Surrogate-model predictions for possibly hypothetical materials:

Calculations on the (210) surface of Co2P [Fm-3m] with ML-DFT-r2SCAN yield a vacuum work function of 4.7 eV. Calculations on the Sr₄Mg₂Ga₆CuAu₇(102̄) surface [P1̄] with ML-DFT-r2SCAN yield a vacuum work function of 3.5 eV.